Estimates, from a fitted model

For each compound: ML-estimated index n; ML-estimated energy gap [electronvolts]
GaSbSe₃ is 3.23, 1.6
Tl₂Hf₂Sr₂Si₄O₁₇ is 1.80, 4.0
AgGaSn₀.₂₅Si₀.₇₅Se₄ is 2.66, 2.3
Nb₀.₄₅Ta₀.₅₅BO₄ is 2.23, 4.5
Nb₀.₇Ta₀.₃BO₄ is 2.26, 4.3
TeBr₈N₂Cl₆ is 2.17, 2.3
CuF₃Rb is 1.61, 3.2
Sr4Sb6O19 is 1.79, 3.9
HIO₄ is 1.79, 3.5
K₃Fe₀.₉₅Ta₀.₀₅C₆N₆ is 1.58, 3.4
Al₀.₉₁Ga₁.₀₉O₃ is 1.86, 6.0
H₈Co₂Te₃Br₂O₁₂ is 1.84, 3.0
H₂N₂O₇Sr is 1.58, 4.5
AlBi2Se4Cl is 3.42, 1.1
NH₄NiF₃ (Pm3̄m, cubic) is 1.49, 4.8
Ga₂Ca₃Ge₃S₁₂ is 2.28, 3.0